Surrogate-model predictions

When a film of CaAg(111) on zirconium diboride (10-11) is calculated with estimated r²SCAN+rVV10, the W$_{sep}$ is 1.96 J/m2.
When a film of YMg(110) on Ga$_2$AsP(112) [zincblende (110)] is calculated with estimated r²SCAN+rVV10 (remark: this method failed a lab check: work of separation), the W$_{sep}$ is 2.36 J/m2.
We ran estimated r²SCAN+rVV10 on a film of trichromium silicide (111) on AlInN$_2$(010) [wurtzite (10-10)] (remark: this method failed a lab check: work of separation) and found that its W$_{sep}$ is 3.8 J/m2.
When a film of Ba$_3$SnO(100) on lead sesquioxide (10-1) is calculated with estimated r²SCAN+rVV10 (remark: this method failed a lab check: work of separation), the W$_{sep}$ is 2.37 J/m2.
When P-6m2 NbN(10-10) on Fm-3m K2Te(111) is calculated with estimated r²SCAN+rVV10 (remark: this method failed a lab check: work of separation), the W$_{sep}$ is 0.41 J/m2.
When a film of Mo$_5$Ge$_3$(110) on germanium selenide (100) is calculated with estimated r²SCAN+rVV10 (remark: this method failed a lab check: work of separation), the W$_{sep}$ is 1.95 J/m2.
We ran estimated r²SCAN+rVV10 on a film of magnesium telluride (10-10) on zinc diphosphide (001) and found that its W$_{sep}$ is 0.5 J/m2.
We ran estimated r²SCAN+rVV10 on F-43m CdS(111)A on P63/mmc Li3P(0001) and found that its W$_{sep}$ is 1.39 J/m2.
When a film of YbHg(110) on nickel monosilicide (111) is calculated with estimated r²SCAN+rVV10, the W$_{sep}$ is 2.59 J/m2.
We ran estimated r²SCAN+rVV10 on a film of Y$_3$TaO$_7$(110) on manganese telluride (0001) and found that its W$_{sep}$ is 0.8 J/m2.
When Cmcm ZrSi2(021) on Fm-3m ZrC(100) is calculated with estimated r²SCAN+rVV10, the W$_{sep}$ is 2.15 J/m2.
When Ce(001) on Al-ended AlB2(0001) (aluminium diboride structure) is calculated with estimated r²SCAN+rVV10 (remark: this method has passed no lab check, and failed one on pairs that react), the W$_{sep}$ is 2.29 J/m2.
When P63/mmc MnSb(10-10) on Pm-3m Ti3AlN(110) is calculated with estimated r²SCAN+rVV10, the W$_{sep}$ is 3.05 J/m2.
We ran estimated r²SCAN+rVV10 on I4/mmm Mn2Au(110) on P4/mbm Nb3Si2(100) and found that its W$_{sep}$ is 3.05 J/m2.
When a film of Pt$_2$Si$_3$(0001) on palladium(100) is calculated with estimated r²SCAN+rVV10, the W$_{sep}$ is 4.29 J/m2.
When a film of tungsten disulfide (0001) on SrMg$_2$Bi$_2$(0001) is calculated with estimated r²SCAN+rVV10, the W$_{sep}$ is 0.39 J/m2.
When a film of Ti$_2$AlN(0001) on Nb$_5$N$_6$(0001) is calculated with estimated r²SCAN+rVV10, the W$_{sep}$ is 2.27 J/m2.
When a film of Zr$_2$InN(0001) on NbIr(110) is calculated with estimated r²SCAN+rVV10, the W$_{sep}$ is 5.01 J/m2.
We ran estimated r²SCAN+rVV10 on a film of copper monotelluride (001) on zinc germanium phosphide (110) (remark: this method failed a lab check: work of separation) and found that its W$_{sep}$ is 0.28 J/m2.
We ran estimated r²SCAN+rVV10 on calcite-structured magnesium carbonate (10−14) with a bismuth(0001) overlayer (remark: this method failed a lab check: a work of adhesion's change between two substrates) and found that its W$_{sep}$ is 0.26 J/m2.
We ran estimated r²SCAN+rVV10 on R32 Ni3Se2(01-12) on F-43m CdSe(100) (remark: this method failed a lab check: work of separation) and found that its W$_{sep}$ is 1.18 J/m2.
We ran estimated r²SCAN+rVV10 on a film of rhodium(100) on LaMg(110) and found that its W$_{sep}$ is 4.31 J/m2.
When P-3m1 Ba5Ta4O15(0001) on F-43m GaN(111)B is calculated with estimated r²SCAN+rVV10, the W$_{sep}$ is 1.43 J/m2.
When a film of hafnium disilicide (001) on tin dioxide (110) is calculated with estimated r²SCAN+rVV10 (remark: this method failed a lab check: work of separation), the W$_{sep}$ is 1.87 J/m2.